A fitted model's guesses for materials that may not exist.

Sc2MgSn2(100) surface in #127 by ML-r2SCAN -> E_vac − E_F 4.06 eV
Rb5Ta2Nb3O10F10(111) surface in #7 by ML-r2SCAN -> ionization potential 5.55 eV
Al (110)/1L-PtSe2 contact by ML-r2SCAN+rVV10 -> unrelaxed separation energy per unit area 0.85 J m-2
BeS in #216, F_S center by ML-HSE06 (remark: further charges may be stable) -> (1+/0) defect level above the top of the valence band 3.55 eV
CaTi2O5(101) surface in #65 by ML-r2SCAN -> surface energy σ 0.90 J m-2
Hf35InSn3GeC28Sb10(0001) surface in #146 by ML-r2SCAN -> hydrogen adsorption energy calculated with the r²SCAN functional -0.19 eV
C6H6CdN10O2P(031) surface in #2, from the bulk band edges by ML-HSE06 -> ionization potential 7.21 eV
Na2MnP2O7 in #1 by ML-HSE06 -> predicted band gap 5.05 eV